According to ML-DD-r2SCANH, orthorhombic lithium iron sulfide (LiFeS₂) in #59 has a DD-r²SCANH direct–fundamental gap difference Eg,dir − Eg of 0.07 eV.
At the ML-r2SCAN+rVV10 with HSE06 band edges level, Au (111) [Fm3̄m]/K₃Sb (0001) [P6₃/mmc] (remark: this method failed a lab check) shows a hole injection barrier of 0.6 eV.